# Properties predicted by machine learning for materials that may not exist

1. Ba₂B₄Te₁₃ (P2₁/c, No. 14), missing B atom, in the growth environment that most promotes this defect: ML-r2SCAN with HSE06 band edges (remark: further charges may be stable) formation energy ΔEf with the Fermi level at the center of the bandgap 1.14 eV
2. zinc silicate (Zn₂SiO₄) (Pnma, No. 62), Tb on the Zn site, in the growth environment that most promotes this defect: ML-r2SCAN with HSE06 band edges (remark: further charges may be stable) formation energy ΔEf with the Fermi level at the center of the bandgap 0.23 eV
3. RaSc₂P₄O₁₄ (P1̄, No. 2), missing O atom, in the growth environment that most promotes this defect: ML-r2SCAN with HSE06 band edges (remark: further charges may be stable) formation energy ΔEf with the Fermi level at the center of the bandgap 1.32 eV
4. copper indium oxide (CuInO₂) (R3̄m, No. 166), N on the O site, in the growth environment that most promotes this defect: ML-r2SCAN with HSE06 band edges (remark: further charges may be stable) formation energy ΔEf with the Fermi level at the center of the bandgap 3.60 eV
5. ZnHgMg₂S₄ (I4̄2m, No. 121), H interstitial, in the growth environment that most promotes this defect: ML-r2SCAN+rVV10 with HSE06 band edges (remark: further charges may be stable) formation energy ΔEf with the Fermi level at the center of the bandgap 1.15 eV
6. Ga₂Al₂AsP₃ (P1, No. 1), Si on the P site, in the growth environment that most promotes this defect: ML-r2SCAN+rVV10 with HSE06 band edges (remark: further charges may be stable) formation energy ΔEf with the Fermi level at the center of the bandgap 0.85 eV
7. ordered CdTe₀.₈₇₅Se₀.₁₂₅ (F4̄3m, No. 216), In on the Cd site, in the growth environment that most promotes this defect: ML-r2SCAN+rVV10 with HSE06 band edges (remark: further charges may be stable) formation energy ΔEf with the Fermi level at the center of the bandgap -0.15 eV
8. Hg2ZnS3 (Cmc21), F on S's site, in the growth that favours it most: ML-r2SCAN with HSE06 band edges (remark: further charges may be stable) formation energy ΔEf with the Fermi level at the center of the bandgap 0.41 eV
9. MgCa₅O₆ (C2/m, No. 12), F on the O site, in the growth environment that most promotes this defect: ML-r2SCAN with HSE06 band edges (remark: further charges may be stable) formation energy ΔEf with the Fermi level at the center of the bandgap -0.85 eV
10. lithium thiophosphate (Li₃PS₄) (Pmn2₁, No. 31), I on the S site, in the growth environment that most promotes this defect: ML-r2SCAN with HSE06 band edges (remark: further charges may be stable) formation energy ΔEf with the Fermi level at the center of the bandgap 2.05 eV
11. CdCs₂SiSe₃S (Cm, No. 8), N on the S site, in the growth environment that most promotes this defect: ML-r2SCAN+rVV10 with HSE06 band edges (remark: further charges may be stable) formation energy ΔEf with the Fermi level at the center of the bandgap 2.53 eV
12. Zn₃Cs₂S₄ (Ibam, No. 72), Se on the S site: an ML model of the study of a defect (r2SCAN, against HSE06's band edges) (remark: further charges may be stable) ΔHf of the defect at EF = E_VBM + Eg/2 in its most favorable growth limit 0.09 eV
13. Zr₃SiO₈ (I4̄2m, No. 121), Al on the Zr site, in the growth environment that most promotes this defect: ML-r2SCAN with HSE06 band edges (remark: further charges may be stable) formation energy ΔEf with the Fermi level at the center of the bandgap 0.21 eV
14. In₂ZnGeO₆ (R3, No. 146), In antisite on the O site, in the growth environment that most promotes this defect: ML-r2SCAN with HSE06 band edges (remark: further charges may be stable) formation energy ΔEf with the Fermi level at the center of the bandgap 1.15 eV
15. ScCuSrSe₃ (P2₁/m, No. 11), N on the Se site, in the growth environment that most promotes this defect: ML-r2SCAN with HSE06 band edges (remark: further charges may be stable) formation energy ΔEf with the Fermi level at the center of the bandgap 2.04 eV
16. ordered MgTe₀.₅Se₀.₅ (R3m, No. 160), Se interstitial, in the growth environment that most promotes this defect: ML-r2SCAN+rVV10 with HSE06 band edges (remark: further charges may be stable) formation energy ΔEf with the Fermi level at the center of the bandgap 2.19 eV